Surrogate-model predictions

| Crystal | Symmetry | System | Theory | Result |
|---|---|---|---|---|
| zirconium silicate | No. 141 | vanadium diffusing interstitially, zircon-type, neutral charge state | surrogate r²SCAN | migration barrier 0.75 eV |
| zinc-blende GaP | - | Sn on interstitial sites in the +4 charge state | estimated r2SCAN | migration barrier 2.15 eV |
| zinc-blende InP | - | +3 state of interstitially diffusing Al | estimated HSE06 | migration energy 1.47 eV |
| Ge | Fd-3m | interstitial Ta atoms with charge +2, diamond-cubic | ML-predicted r2SCAN | migration energy 1.85 eV |
| Al2O3 | R-3c | Sn atom at an interstitial site in the +2 charge state, corundum | surrogate r2SCAN | hopping barrier for long-range diffusion 2.63 eV |
| wurtzite ZnO | - | Au_int with charge +3 | surrogate HSE06 | long-range migration barrier 1.38 eV |
| bulk hexagonal BN | - | Cr_i in charge state +1 | ML-predicted r2SCAN | migration barrier 0.24 eV |
| Y2O3 | Ia-3 | interstitial niobium diffusion, bixbyite, charge +5 | ML-predicted HSE06 | migration barrier 2.07 eV |